Machine-learned estimates follow: all values approximate what the named method would give, and none is a calculation or measurement. Some random noise has been added.

With exchange and correlation described by ML-DFT-r2SCAN, the interface segregation energy for the Ru (hcp)/Si(110) interface with an interstitial B atom (remark: an idealized interface) is -2.9 eV.
ML-DFT-r2SCAN predicts the dopant segregation energy for one Cl atom in an interstitial position at the boundary between Si(111) and a film of Pb (remark: an idealized interface) to be -4.4 eV.
As for As substituting for Si at the V3Ge/Si(110) interface (remark: an idealized interface), the segregation energy (negative when the best interface site is more stable than a site inside the semiconductor) with ML-DFT-r2SCAN comes out at about -0.7 eV.
Turning to an extra Nb atom between lattice sites at the interface of RhSb on Si(001) (remark: an idealized interface), the ML-DFT-r2SCAN dopant segregation energy (best interface site relative to the semiconductor interior, negative if the interface is preferred) amounts to -2.72 eV.
Going by ML-DFT-r2SCAN, the energy of segregation (dopant at the optimal interface site minus dopant in the semiconductor) for an extra Mn atom between lattice sites at the plane of contact between NbH2 and Si(110) (remark: an idealized interface) should be about -1.9 eV.
Result for one N atom in an interstitial position sitting between the a-TiO2 film and the Ge(001) surface (remark: an idealized interface; a learned potential made the glass), ML-DFT-r2SCAN level, segregation energy (final minus initial energy as the dopant leaves the semiconductor interior for the best interface site): about -1.2 eV.
ML-DFT-r2SCAN predicts the segregation energy (dopant energy at the best interface site minus that inside the semiconductor) for a single H interstitial at the interface between NiGe and Si(001) (remark: an idealized interface) to be -1.14 eV.
